Approximate values from a learned model for possibly hypothetical materials:

Formula & Space group & Functional & Interband ε$_{2}$ at 1 eV \\
\hline
monoclinic ordered In$_{0.7}$Al$_{0.3}$ & #12 & ML-DFT (r2SCAN) & 74 \\
CaLa5In4 & P4/mmm & ML-DFT (r2SCAN) & 42.4 \\
tetragonal Zr$_{5}$GaAg$_{2}$ & #140 & ML-DFT (r2SCAN) & 43.9 \\
monoclinic Ta$_{3}$Co$_{2}$Au$_{3}$ & #10 & ML-DFT (r2SCAN) & 39.8 \\
tetragonal LaHf$_{7}$Zn$_{3}$Cu$_{7}$Rh$_{14}$ & #123 & ML-DFT (r2SCAN) & 34.2 \\
Zr5Cu2Se4 & R-3m & ML-r2SCAN+rVV10 & 30.0 \\
monoclinic Cu$_{5}$Pt$_{7}$ & #12 & ML-DFT (r2SCAN) & 64 \\
La3Mo4Zn7 & Pm & ML-DFT (r2SCAN) & 42.6 \\